Surrogate-model predictions

With estimated DFT-HSE06, we obtain for the P_Si-Be_i associate in zinc-blende carborundum an E_bind for P_Si[+1] + Be_i[+2] ⇌ (P_Si-Be_i)[+3] (> 0 is attractive) of -1.09 eV. With ML-estimated DFT-HSE06, we obtain for the C_Hf-Si_Hf associate in monoclinic hafnium(IV) oxide an E_bind for C_Hf[+1] + Si_Hf[+1] ⇌ (C_Hf-Si_Hf)[+2] (> 0 is attractive) of 1.21 eV.